# Values estimated by a neural network for known or invented materials (not first-principles results)

| compound | symmetry | case | theory | E_surf [J m-2] |
|---|---|---|---|---|
| (110) FeY2S4 surface | Fd-3m, #227 | - | ML-DFT-r2SCAN | 0.76 |
| (0001) SnGePt4Rh6 surface | P31m, #157 | - | ML-r²SCAN+rVV10 | 1.58 |
| (111) Tl6CdBr8 surface | Fm-3m, #225 | - | ML-DFT-r2SCAN | 0.12 |
| Sn2OsPt | Fm-3m | (331) surface | ML-DFT-PBEsol | 0.84 |
| (210) CoH2 surface | Pnma, #62 | - | ML-DFT-r2SCAN | 0.72 |
| (101) ThSiS4 surface | I41/acd, #142 | - | ML-DFT-r2SCAN | 0.39 |
| (11-1) CaHg15Cd8Te8Se16 surface | P1, #1 | - | ML-DFT-r2SCAN | 0.22 |
| (10-1) Sr7LaPt2 surface | C2, #5 | - | ML-RPBE | 0.29 |
| (11-1) SrMnNbAsO6 surface | C2/c, #15 | - | ML-r²SCAN+U | 0.65 |
| (010) TlGdTi2O6 surface | Pmc21, #26 | - | ML-DFT-r2SCAN | 0.73 |
| (110) Mg2InPN4 surface | Pmn21, #31 | - | ML-DFT-r2SCAN | 1.51 |
| ErCu4Al | R3m | (11-20) surface | ML-DFT-r2SCAN | 1.69 |
| (11-20) Na3Ca3B2As4P surface | P3m1, #156 | - | ML-DFT-r2SCAN | 0.67 |
| (001) Sc3Ga4Bi2SbTe4 surface | P-4m2, #115 | - | ML-r²SCAN+rVV10 | 0.39 |
| (101) RuRh2Ga3 surface | P4/mmm, #123 | - | ML-r²SCAN+rVV10 | 2.24 |
| Ca3Gd3N5 | P-1 | (10-1) surface | ML-DFT (LDA) | 0.98 |
| (011) La3Cu4 surface | Cmcm, #63 | - | ML-DFT-r2SCAN | 0.93 |
| Sc3MgZn | Cmcm | (100) surface | ML-r²SCAN+rVV10 | 1.36 |
| Pb5ZrTc4O15 | Cmm2 | (150) surface | ML-r²SCAN+rVV10 | 1.32 |
| Y3Zn28Au | Pmm2 | (001) surface | ML-DFT-r2SCAN | 1.14 |
| (001) Hf4TeO10 surface | P-1, #2 | - | ML-DFT-r2SCAN | 0.83 |
| (11-1) ErSb15At48 surface | Cm, #8 | - | ML-r²SCAN+rVV10 | 0.18 |
| (01-1) Bi2TeSe2 surface | P-1, #2 | - | ML-DFT-r2SCAN | 0.15 |
| KGe4C4 | I4/m | (100) surface | ML-DFT-r2SCAN | 0.69 |